Neural-network predictions for materials that may not exist (not calculations):

ML-r²SCAN+U+rVV10 predicts that CaVO5H(001) (space group P-1) has an ionization potential (IP) of 7.3 eV. ML-r²SCAN+rVV10 predicts that the (120) surface of MgHgTe2 (space group Pmn21) has an ionization potential (IP) of 5.6 eV. ML-r²SCAN+U gives TiMnO4(100) (space group P21/c) an ionization potential (IP) of 7.8 eV. ML-r2SCAN gives ZnTaMg8CaO12(11-20) (space group R3) an ionization potential (IP) of 2.7 eV. ML-r²SCAN+rVV10 predicts that CrOCl(100) (space group Pmmn) has an ionization potential (IP) of 6.5 eV. ML-r2SCAN gives the (11-20) surface of MgSi12N12 (space group P3m1) an ionization potential (IP) of 5.0 eV. ML-r²SCAN+rVV10 predicts that the (100) surface of CsSi (space group C2/c) has an ionization potential (IP) of 2.1 eV. ML-r²SCAN+U gives SnMn2HfO8(301) (space group I-4) an ionization potential (IP) of 6.9 eV.